Machine-learning estimates, not calculations

Pd2B(010) [Pnnm]/TeO2(101) [P41212] junction by ML-r2SCAN+rVV10 (remark: this method failed a lab check: work of separation) => separation work 1.39 J m⁻²
HfW2(110) [Fd-3m]/GaN(110) [F-43m] junction by ML-r2SCAN+rVV10 (remark: this method failed a lab check: work of separation) => separation work 3.98 J m⁻²